# Estimates from a network trained on simulations for materials that may not exist (not calculations)

- C2/m CuAl(11-2) on Pna21 BeSiN2(010): ML-r2SCAN+rVV10 with HSE06 band edges (remark: this method failed a lab check) n-type Schottky barrier height 3.31 eV
- trigonal NiTe2(0001) contact on rhombohedral Ga2O3(0001): ML-r2SCAN+rVV10 with HSE06 band edges (remark: this method failed a lab check) n-type Schottky barrier height 2.14 eV
- face-centered cubic Rh(100) contact on orthorhombic BiTaO4(010): ML-r2SCAN+rVV10 with HSE06 band edges (remark: this method failed a lab check) n-type Schottky barrier height 1.93 eV
- orthorhombic CuSe2(010) contact on monoclinic BaTi2O5(001): ML-r2SCAN+rVV10 with HSE06 band edges (remark: this method failed a lab check) n-type Schottky barrier height 2.73 eV
- orthorhombic CuTe(001) contact on tetragonal BaAu2O4(110): ML-r2SCAN+rVV10 with HSE06 band edges (remark: this method failed a lab check) n-type Schottky barrier height 1.35 eV
- trigonal PtSe2(0001) contact on trigonal CaMg2N2(0001): ML-r2SCAN+rVV10 with HSE06 band edges (remark: this method failed a lab check) n-type Schottky barrier height 2.96 eV
- hcp Er(10-11) contact on B1 MgO(100): ML-r2SCAN+rVV10 with HSE06 band edges (remark: this method failed a lab check; 4f levels left out) n-type Schottky barrier height 1.70 eV
- cubic HfC(100) contact on SiC(110) [F-43m]: ML-r2SCAN+rVV10 with HSE06 band edges (remark: this method failed a lab check) n-type Schottky barrier height 0.64 eV
- orthorhombic Cu2SnTe3(010) contact on tetragonal AlGaAs2(001) [zincblende (100)]: ML-r2SCAN+rVV10 with HSE06 band edges (remark: this method failed a lab check) n-type Schottky barrier height 1.22 eV
- hexagonal YGa2(0001) contact on orthorhombic ZnSiN2(100): ML-r2SCAN+rVV10 with HSE06 band edges (remark: this method failed a lab check) n-type Schottky barrier height 2.20 eV
- tetragonal TiAlN2(001) [rock salt (100)] contact on cubic LuNiSb(110): ML-r2SCAN+rVV10 with HSE06 band edges (remark: this method failed a lab check) n-type Schottky barrier height 0.35 eV
- P63/mmc Mg(10-11) on P-3c1 Mg4Nb2O9(0001): ML-r2SCAN+rVV10 with HSE06 band edges (remark: this method failed a lab check) n-type Schottky barrier height 0.67 eV
- trigonal HfTe2(0001) contact on hexagonal AlN(10-10): ML-r2SCAN+rVV10 with HSE06 band edges (remark: this method failed a lab check) n-type Schottky barrier height 3.85 eV
- tetragonal Pt2Si(100) contact on β-BiF3(101): ML-r2SCAN+rVV10 with HSE06 band edges (remark: this method failed a lab check) n-type Schottky barrier height 1.89 eV
- tetragonal Pt2Si(100) contact on tetragonal Ca2ZnN2(001): ML-r2SCAN+rVV10 with HSE06 band edges (remark: this method failed a lab check) n-type Schottky barrier height 1.25 eV
- P-6m2 MoC(10-11) on Pnma Tl2BeF4(001): ML-r2SCAN+rVV10 with HSE06 band edges (remark: this method failed a lab check) n-type Schottky barrier height 1.59 eV
- body-centered cubic Ta(111) contact on monoclinic HfS3(001): ML-r2SCAN+rVV10 with HSE06 band edges (remark: this method failed a lab check) n-type Schottky barrier height 0.01 eV
- tetragonal Ti5Te4(110) contact on orthorhombic YAlO3(001): ML-r2SCAN+rVV10 with HSE06 band edges (remark: this method failed a lab check) n-type Schottky barrier height 2.90 eV
- I4/m Zr5Te4(110) on Fm-3m Na2S(111): ML-r2SCAN+rVV10 with HSE06 band edges (remark: this method failed a lab check) n-type Schottky barrier height 0.90 eV
- bct In(110) contact on tetragonal AlInAs2(100) [zincblende (110)]: ML-r2SCAN+rVV10 with HSE06 band edges (remark: this method failed a lab check) n-type Schottky barrier height 0.74 eV
- cubic ScAl3(110) contact on monoclinic BiO2(100): ML-r2SCAN+rVV10 with HSE06 band edges (remark: this method failed a lab check) n-type Schottky barrier height 0.23 eV
- Fm-3m LaH2(111) on Fm-3m AgBr(111): ML-r2SCAN+rVV10 with HSE06 band edges (remark: this method failed a lab check) n-type Schottky barrier height -0.06 eV
- tetragonal Ta2Si(112) contact on cubic MgS(100): ML-r2SCAN+rVV10 with HSE06 band edges (remark: this method failed a lab check) n-type Schottky barrier height 0.86 eV
- Fm-3m TiN(100) on C2/m Y2Si2O7(010): ML-r2SCAN+rVV10 with HSE06 band edges (remark: this method failed a lab check) n-type Schottky barrier height 2.20 eV
- face-centered cubic Au(111) contact on α-SeO2(100): ML-r2SCAN+rVV10 with HSE06 band edges (remark: this method failed a lab check) n-type Schottky barrier height 0.82 eV
- cubic Ca(100) contact on antiferroelectric PbZrO3(100): ML-r2SCAN+rVV10 with HSE06 band edges (remark: this method failed a lab check) n-type Schottky barrier height 0.75 eV
- cubic ScS(100) contact on monoclinic Lu2SiO5(10-1): ML-r2SCAN+rVV10 with HSE06 band edges (remark: this method failed a lab check) n-type Schottky barrier height 1.26 eV
- tetragonal Nb3Si(100) contact on rhombohedral SrZrN2(10-14): ML-r2SCAN+rVV10 with HSE06 band edges (remark: this method failed a lab check) n-type Schottky barrier height -0.26 eV
- cubic CoGa(110) contact on hexagonal In2Se3(10-10): ML-r2SCAN+rVV10 with HSE06 band edges (remark: this method failed a lab check) n-type Schottky barrier height 0.50 eV
- orthorhombic ZrSi(010) contact on distorted antiperovskite Ca3AsN(001), coincidence cell 2: ML-r2SCAN+rVV10 with HSE06 band edges (remark: this method failed a lab check) n-type Schottky barrier height 1.28 eV
- P6/mmm ZrB2(0001) on P63/mmc SrIn2P2(0001): ML-r2SCAN+rVV10 with HSE06 band edges (remark: this method failed a lab check) n-type Schottky barrier height 0.93 eV
- face-centered cubic Au(100) contact on rhombohedral Ba3Nb2O8(01-12): ML-r2SCAN+rVV10 with HSE06 band edges (remark: this method failed a lab check) n-type Schottky barrier height 3.09 eV